All values below are estimates from a machine-learned model of what the named method would give, not calculations or measurements. Some random noise has been added.

Going by surrogate HSE06, the binding energy (separated minus paired, all defects neutral) for Na at an interstitial site as a nearest neighbour of Mn on a host lattice site in silicon should be 1.2 eV.
Surrogate HSE06 puts the pairing energy (isolated neutral defects minus neutral pair, positive if bound) for an extra Na atom between lattice sites and an extra Zn atom between lattice sites side by side in SiGe, ordered as zinc blende (the real alloy is random) at 1.3 eV.
Density functional theory with surrogate HSE06 puts the interstitial detachment energy (cost of moving the added interstitial far from the cluster, all species neutral) for the complex formed when one Ru atom in an interstitial position joins the vacancy-centred C2V cluster in germanium at 4.2 eV.
In this work, the neutral-pair binding energy for a defect pair in SiGe, ordered as zinc blende (the real alloy is random) with an interstitial Mn atom next to N on the Si sublattice at the surrogate HSE06 level is 2.4 eV.
[surrogate HSE06] The interstitial trapping energy for an extra Zr atom between lattice sites added to the dopant-decorated vacancy GaV in Si (Fd-3m) (remark: all defects neutral) is 2.9 eV.
Estimated pair dissociation energy (energy needed to split the neutral pair into isolated neutral defects) for the nearest-neighbour pair of Cd occupying one Ge site and interstitial C in SiGe, ordered as zinc blende (the real alloy is random) (surrogate HSE06): 2.4 eV.
With surrogate HSE06, the pair binding energy for one W atom in an interstitial position next to substitutional Fe in germanium (remark: all defects neutral) is 2.5 eV.
In this work, the pair binding energy for a defect pair in SiGe (F-43m) with one O atom in an interstitial position next to In occupying one Si site (remark: all defects neutral) at the surrogate HSE06 level is 0.8 eV.
The surrogate HSE06 functional places the defect binding energy (pair and separate parts all uncharged, positive means bound) for SiGe with B at a site normally held by Ge sitting right next to an extra Co atom between lattice sites at about 1.2 eV.
In the case of the W interstitial adjacent to Ni at a site normally held by Ge in germanium, the neutral-state binding energy from surrogate HSE06 is 2.5 eV.
If you need the neutral complex binding energy for the nearest-neighbour pair of As on the Ge sublattice and vanadium at an interstitial site in SiGe (F-43m), surrogate HSE06 gives about 0.28 eV.
The table lists the surrogate HSE06 neutral-state binding energy for the Fe-on-Si substitution and the Ti_Si substitutional defect in adjacent positions in the Si lattice as 1.6 eV.
Applied to silicon containing one vanadium atom in an interstitial position attached to a cluster of four B substituted next to a vacancy (remark: all defects neutral), surrogate HSE06 gives the interstitial trapping energy as 3.1 eV.
